Surrogate-model predictions

polar orthorhombic HfO2, Fe occupying one Hf site in the first coordination shell of La substituting for Hf; ML-estimated HSE06 (remark: shallow levels aren't counted); 0/-1 thermodynamic level below the CBM: 5 eV